Learned estimates of DFT results for real and hypothetical materials.

With ML-r²SCAN+rVV10, we obtain for amorphous Ge₁₈P₂₃Sb₁₄Te₄₅ (remark: a learned potential made the glass) a density of 5.20 g/cm³. With ML-r2SCAN, we obtain for amorphous Fe73Si20B7 (remark: a learned potential made the glass) a density of 6.88 g/cm³. Calculations on amorphous B₁₈C₃₂Fe₅₀ with ML-r2SCAN (remark: a learned potential made the glass) yield a density of 6.49 g/cm³. Calculations on amorphous Ge₁₂S₈Sb₂₉Si₅₁ with ML-r²SCAN+rVV10 (remark: a learned potential made the glass) yield a density of 4.22 g/cm³. Calculations on amorphous As₃₄Ge₂₀Se₈Te₃₈ with ML-r²SCAN+rVV10 (remark: a learned potential made the glass) yield a density of 5.11 g/cm³. Calculations on amorphous Ti₀.₇₄P₀.₂₆O₂.₁₃ with ML-r²SCAN+rVV10 (remark: a learned potential made the glass) yield a density of 3.41 g/cm³. Calculations on amorphous S₄₆Sb₁₇Se₂₀Ta₁₇ with ML-r²SCAN+rVV10 (remark: a learned potential made the glass) yield a density of 5.15 g/cm³. With ML-r²SCAN+rVV10, we obtain for amorphous YScOxNy (Y:Sc = 92:8, O:N = 6:94) (remark: a learned potential made the glass) a density of 5.01 g/cm³. With ML-r²SCAN+rVV10, we obtain for amorphous Hf₀.₈₉Zr₀.₁₁O₂ (remark: a learned potential made the glass) a density of 9.10 g/cm³. Calculations on amorphous 94.7SiO2–3.7P2O5–1.6Al2O3 (mol%) with ML-r²SCAN+rVV10 (remark: a learned potential made the glass) yield a density of 2.24 g/cm³. With ML-r²SCAN+rVV10, we obtain for amorphous B₀.₅₄Bi₀.₄₆O₁.₅ (remark: a learned potential made the glass) a density of 6.20 g/cm³. With ML-r²SCAN+rVV10, we obtain for amorphous Mg₀.₅Sn₀.₂₇In₀.₁₃Zn₀.₁O₁.₃₃₅ (remark: a learned potential made the glass) a density of 5.14 g/cm³. Calculations on amorphous Al₀.₄₉Hf₀.₃₄La₀.₁₇O₁.₆₇ with ML-r²SCAN+rVV10 (remark: a learned potential made the glass) yield a density of 6.19 g/cm³. With ML-r²SCAN+rVV10, we obtain for amorphous SiSnOxNy (Si:Sn = 84:16, O:N = 42:58) (remark: a learned potential made the glass) a density of 3.45 g/cm³. With ML-r²SCAN+rVV10, we obtain for amorphous Al₁₂S₁₆Sb₂₃Se₄₉ (remark: a learned potential made the glass) a density of 4.50 g/cm³. Calculations on amorphous Sb19Se65S16 with ML-r²SCAN+rVV10 (remark: a learned potential made the glass) yield a density of 4.42 g/cm³.